Estimates, from a fitted model

For each compound: ML-estimated mean atomic volume [Å³]; ML-estimated Young's modulus [GPa]; ML-estimated Debye temperature θ_D [kelvins]; ML-estimated formation enthalpy [eV/atom]
Rb4BaO5, 22, 31, 199, -1.5
CaS2O5, 15.3, 34, 297, -2.0
SrNbF7, 13.6, 65, 324, -3.6
ReAg0.8Na0.2H8C2N2O4, 10.4, 22, 239, -0.61
ErGeSbO5, 13.7, 120, 371, -2.4
Dy2Ti4SO14, 12.2, 140, 463, -3.1
Pb2Sc1.26Ta0.74Se6, 25, 56, 184, -1.0
Pt4As2Br3, 22, 43, 148, -0.39
KPt, 29, 36, 156, -0.14
RbAuMoO4F2, 16.4, 38, 199, -1.8
Na3NbHOF7, 12.8, 47, 337, -2.9
NaO4Cl3, 17.6, 20, 214, -0.49
YbGe0.22Si0.78Pd2, 16.4, 110, 225, -0.9
Mg3Pt4, 16.2, 150, 275, -0.68
BaGa2CoAg2S6, 22, 60, 247, -0.9
Ba2HoAl2ClO6, 17.0, 110, 363, -3.4
PrP2Rh, 18.6, 150, 361, -1.2
Cs2NaBe2F7, 16.7, 31, 249, -3.4
La2Sn5Au3, 24, 75, 195, -0.64
MnH8Br2O4, 11.9, 27, 265, -1.1
KNiB4O6F3, 11.1, 100, 512, -2.6
LiGeBiH4O7 (Cmce), 10.2, 67, 358, -1.3
Rb3NdV2O8, 17.9, 58, 289, -2.7
Ba5CaAl2O8F2, 16.1, 110, 358, -3.4